Estimates for ideal, clean interfaces

{"formula": "LaSb (100)/Ag (110) interface", "xc": "ML-estimated r2SCAN+rVV10", "work of separation [J m-2]": 1.2}
{"formula": "Ag (110)/Ir (110) interface", "xc": "ML-estimated r2SCAN+rVV10", "work of separation [J m-2]": 3.2}
{"formula": "I4/mmm TiAl3(101) on Cmcm ZrGe2(010)", "xc": "ML-estimated r2SCAN+rVV10", "work of separation [J m-2]": 3}
{"formula": "TaP (103)/HfH2 (112) interface", "xc": "ML-estimated r2SCAN+rVV10", "work of separation [J m-2]": 2.8}
{"formula": "Rh (111) deposited on PdSi (011)", "xc": "ML-estimated r2SCAN+rVV10", "remark": "this method has passed no lab check, and failed one on pairs that react", "work of separation [J m-2]": 3.9}
{"formula": "Ta5B6 (010)/hexagonal CdS (11-20) interface", "xc": "ML-estimated r2SCAN+rVV10", "remark": "this method failed a lab check: work of separation", "work of separation [J m-2]": 1.3}
{"formula": "P4/nmm BaHCl(001) on I4/mmm Ba2ZrO4(001)", "xc": "ML-estimated r2SCAN+rVV10", "work of separation [J m-2]": 0.4}
{"formula": "MgB2 (10-11)/V2B3 (010) interface", "xc": "ML-estimated r2SCAN+rVV10", "work of separation [J m-2]": 4.2}